Machine-learning estimates, not calculations

a ZrW₂(110) [Fd-3m]/YbIn(110) [Pm-3m] stack was studied in ML-estimated r2SCAN+rVV10, where its W_sep equals 3.26 J m⁻².